compound	symmetry	system	theory	ΔM_tot [μ_B]
CrScC2	R-3m	neutral Cr monovacancy (V_Cr), Cr-rich	ML-DFT (r2SCAN)	0.20